Surrogate-model predictions

crystal	theory	remark	result
I4/mmm NbPd3 (001)/Pm-3m ThRh3 (100) junction	surrogate r2SCAN+rVV10	-	ideal work of separation (W_sep) 5.16 J/m²
I4/mcm CuAl2 (101)/I4/mmm TiAl3 (001) junction	surrogate r2SCAN+rVV10	-	ideal work of separation (W_sep) 2.96 J/m²
Pm-3n V3Si(111) on P63/mmc WSe2(0001)	surrogate r2SCAN+rVV10	this method failed a lab check: work of separation	ideal work of separation (W_sep) 1.28 J/m²
P42/mnm TaO2 (101)/R-3m B6P (0001) junction	surrogate r2SCAN+rVV10	this method failed a lab check: work of separation	ideal work of separation (W_sep) 3.48 J/m²
Fm-3m Li2S (111)/Ibam Ba2ZnBi2 (110) junction	surrogate r2SCAN+rVV10	-	ideal work of separation (W_sep) 0.45 J/m²
C2/c Li3TaO4 (001)/Ima2 Ba2In2O5 (100) junction	surrogate r2SCAN+rVV10	-	ideal work of separation (W_sep) 1.73 J/m²
P21/c La2SiO5 (100)/F-43m BeSe (100) junction	surrogate r2SCAN+rVV10	-	ideal work of separation (W_sep) 1.67 J/m²
Fd-3m YIr2 (111)/Pnma Cr3C (010) junction	surrogate r2SCAN+rVV10	-	ideal work of separation (W_sep) 4.82 J/m²
Pnma CoB (210)/Fm-3m NaCl (100) junction	surrogate r2SCAN+rVV10	this method failed a lab check: work of separation	ideal work of separation (W_sep) 0.62 J/m²
Pt (001) bonded to baddeleyite-structured HfO2 (001)	surrogate r2SCAN+rVV10	this method failed a lab check: a work of adhesion's change between two substrates	separation work 1.51 J/m²
Cmcm ScSi (001)/Im-3m K (110) junction	surrogate r2SCAN+rVV10	-	ideal work of separation (W_sep) 0.72 J/m²
P63/mmc PdTe (10-10)/I4/mcm CuAl2 (211) junction	surrogate r2SCAN+rVV10	-	ideal work of separation (W_sep) 1.64 J/m²